Machine-learning estimates, not calculations

Calculations on K_i–Al_Zn in ZnO (zinc oxide) with ML-HSE06 hybrid DFT yield a binding energy (positive if bound) for (Al_Zn-K_i)^{2+} from Al_Zn^{1+} + K_i^{1+} of -0.52 eV.
Calculations on Y_Hf–Cu_Hf in monoclinic hafnia [P2_1/c] with estimated HSE06 hybrid DFT (remark: shallow levels aren't counted) yield a (3−/2−) CTL above the VBM of 2.32 eV.
With ML-HSE06 hybrid DFT, we obtain for Zn_Ga–Na_Ga in GaN (gallium nitride) (remark: shallow levels aren't counted) a (0/1+) CTL above the VBM of 0.33 eV.
Calculations on palladium interstitial migration in rhombohedral yttrium oxyfluoride (+2 charge state) with ML-HSE06 hybrid DFT yield a migration barrier of 2.01 eV.
Calculations on Ca on La's site next to Ga on O's site in hexagonal La2O3 [P-3m1] with ML-estimated HSE06 hybrid DFT (remark: shallow levels aren't counted) yield a (1−/0) CTL below the CBM of 2.05 eV.
With surrogate HSE06 hybrid DFT, we obtain for As_i–Cl_As in GaAs (gallium arsenide) a binding energy (positive if bound) for (Cl_As-As_i)^{1-} from Cl_As^{0} + As_i^{1-} of 1.52 eV.
Calculations on Cu_i–Cr_i in GaP (gallium phosphide) with surrogate HSE06 hybrid DFT (remark: shallow levels aren't counted) yield a (1+/2+) CTL above the VBM of 0.88 eV.
Calculations on Zr_Al–Li_Al in alpha-aluminum oxide with ML-predicted HSE06 hybrid DFT yield a binding energy (positive if bound) for (Li_Al-Zr_Al)^{0} from Li_Al^{1-} + Zr_Al^{1+} of 0.95 eV.
Calculations on Be on Ge's site next to a vacancy of Ge in rutile GeO2 [P42/mnm] with ML-estimated HSE06 hybrid DFT yield a binding energy (positive if bound) for Fermi level at the conduction band minimum of -2.17 eV.
Calculations on B_Si–Al_C in 4H-silicon carbide with estimated HSE06 hybrid DFT yield a binding energy (positive if bound) for neutral pair from neutral constituents of 2.57 eV.
With ML-HSE06 hybrid DFT, we obtain for P on O's site next to interstitial Mn in beta-Ga2O3 [C2/m] a binding energy (positive if bound) for (P_O-Mn_i)^{4+} from P_O^{2+} + Mn_i^{2+} of -0.23 eV.
Calculations on V_O–La_Mg in MgO (magnesium oxide) with estimated HSE06 hybrid DFT (remark: shallow levels aren't counted) yield a (1+/2+) CTL above the VBM of 3.18 eV.
With estimated HSE06 hybrid DFT, we obtain for In on Mo's site next to Sc on Mo's site in 2H-MoS2 [P63/mmc] (remark: shallow levels aren't counted) a (4−/3−) CTL above the VBM of 1.35 eV.
Calculations on Fe_Al–As_N in AlN (aluminum nitride) with estimated HSE06 hybrid DFT yield a binding energy (positive if bound) for (As_N-Fe_Al)^{4+} from As_N^{3+} + Fe_Al^{1+} of 0.92 eV.
Calculations on Ti_B–Re_B in zinc-blende boron arsenide with ML-predicted HSE06 hybrid DFT yield a binding energy (positive if bound) for neutral pair from neutral constituents of 0.45 eV.
With ML-HSE06 hybrid DFT, we obtain for Li_i–Br_Ge in Ge (germanium) (remark: shallow levels aren't counted) a (0/1+) CTL above the VBM of 0.55 eV.
With ML-estimated HSE06 hybrid DFT, we obtain for P_O–F_O in HfZrO4 (HZO) [Pc] (an ordered alloy) (remark: shallow levels aren't counted) a (6+/8+) CTL above the VBM of 1.09 eV.
Calculations on titanium interstitial migration in orthorhombic disilicon dinitride oxide (+3 charge state) with ML-estimated HSE06 hybrid DFT yield a migration barrier of 0.96 eV.
Calculations on the vanadium interstitial complexed with the copper interstitial in Si (silicon) with estimated HSE06 hybrid DFT (remark: shallow levels aren't counted) yield a (0/1+) CTL above the VBM of 0.69 eV.
With ML-estimated HSE06 hybrid DFT, we obtain for Ti_B–B_N in h-boron nitride a binding energy (positive if bound) for Fermi level at the conduction band minimum of 0.28 eV.
Calculations on Fe_i–Al_Zr in monoclinic zirconium dioxide with estimated HSE06 hybrid DFT (remark: shallow levels aren't counted) yield a (2+/3+) CTL above the VBM of 0.36 eV.
With estimated HSE06 hybrid DFT, we obtain for Co_i–Ga_Sn in rutile tin dioxide a binding energy (positive if bound) for (Ga_Sn-Co_i)^{0} from Ga_Sn^{1-} + Co_i^{1+} of 0.82 eV.
With surrogate HSE06 hybrid DFT, we obtain for Mg on Cd's site next to Sn on Cd's site in zinc-blende CdTe [F-43m] a binding energy (positive if bound) for (Mg_Cd-Sn_Cd)^{0} from Mg_Cd^{0} + Sn_Cd^{0} of 0.13 eV.